| crystal | space group | case | theory | work function [eV] |
|---|---|---|---|---|
| Ge5Ni | P4/mmm | (103) surface | ML-r²SCAN | 4.59 |
| Sc2MnTa2O | P-3m1 | (10-11) surface | ML-r²SCAN | 3.38 |